Output of a DFT surrogate (not first-principles results).

When MgBeCd4Te3Se3 (P3m1) is calculated with ML-r2SCAN, the optical dielectric constant calculated with r2SCAN is 6.47. We ran ML-HSE06 on Ba3Sr3Cr2Ga2O12 (P2_1) and found that its electronic dielectric constant is 3.70. We ran ML-r²SCAN0 on La3InO6 (R-3) and found that its electronic dielectric constant is 3.63. When NaMg8AsO12 (Cmcm) is calculated with ML-r2SCAN, the optical dielectric constant calculated with r2SCAN is 3.04. We ran ML-r2SCAN on TlAg3F6 (P2_1/c) and found that its electronic dielectric constant is 3.63. We ran ML-PBEsol+U on Ca9Mg16GaF53 (C2/c) and found that its electronic dielectric constant is 2.09. We ran ML-r²SCAN+U and HSE06 on Zn11Fe2O14 (R3m) and found that its electronic dielectric constant is 4.00. We ran ML-r2SCAN on SrY2Te4 (Pnma) and found that its optical dielectric constant calculated with r2SCAN is 7.51. We ran ML-r²SCAN and HSE06 on Sr2CaCuSe4O12 (C2/c) and found that its electronic dielectric constant is 3.05. When V2HClO8 (Pnma) is calculated with ML-r²SCAN and r²SCAN+rVV10, the electronic dielectric constant is 3.98. When diantimony trisulfide (C2/m) is calculated with ML-HSE06, the electronic dielectric constant is 9.3. When Mg2BeAl2Te4Se2 (Pmc2_1) is calculated with ML-HSE06, the electronic dielectric constant is 5.72. When Ca3Ge2Sb4 (Cc) is calculated with ML-r2SCAN, the optical dielectric constant calculated with r2SCAN is 14.1. We ran ML-r2SCAN on Ga4SiAs2Se (I-42m) and found that its optical dielectric constant calculated with r2SCAN is 11.2. We ran ML-r2SCAN on AgBiTi2O6 (R32) and found that its optical dielectric constant calculated with r2SCAN is 6.65. When Mg2CrPO6 (P21/c) is calculated with ML-HSE06, the electronic dielectric constant is 3.53.